Predictions of a model fitted to DFT for real and hypothetical materials (not simulated directly)

Compound  Functional  n-SBH [eV]
Ce(111) on ZrO2(001) (tetragonal zirconia structure)  ML-r²SCAN+rVV10 with HSE06 band edges  0.89